Estimates, from a fitted model

# ML-estimated incompressibility [gigapascals]; ML-estimated Young's modulus [GPa]; ML-estimated atomic volume [Å³]
CsOs4Pr12 is 38 43.1 30.7
Fe$_{2.7}$Mn$_{0.3}$Ge is 140 164 12.27
Tb$_{12}$Mo is 42 53 30.7
Na(FeP$_{3}$)$_{4}$ is 140 252 13.88
LaCrAs$_{3}$ is 100 111 20.3
Mn$_{0.96}$Fe$_{0.04}$CoGe is 120 159 12.96
HoSCl is 37 52 25.9
LiCoH$_{6}$Ir$_{3}$O$_{11}$ is 90 98 9.00
Ca$_{0.983}$Sr$_{0.017}$SiO$_{3}$ is 100 131 13.15
Sc$_{0.16}$Y$_{1.84}$C is 73 85 22.2
Ga$_{2}$Ir$_{2}$O$_{7}$ is 250 241 10.30
Cr$_{0.9}$Ti$_{0.1}$Si$_{2}$ is 170 352 12.22
YbO2 is 180 181 12.00
CeRh$_{5}$ is 190 208 16.68
TaNTe is 62 90 19.52
Sb3O is 48 62 23.7